| Crystal | Space group | Functional | Result |
|---|---|---|---|
| TiIrRuSi | No. 216 | ML-r2SCAN | √⟨v_F²⟩ 2.98 ×10⁵ m/s |
| MgNb2O4 | No. 8 | ML-r2SCAN+U and HSE06 | double refraction 1.046 |
| Rb2BrCl2 | No. 139 | ML-r2SCAN with spin–orbit coupling | band gap Eg including spin-orbit coupling (r2SCAN) 2.42 eV |
| Sc3Ga2NiPt8 | P4/mmm | ML-r2SCAN | magnetization 0.015 T |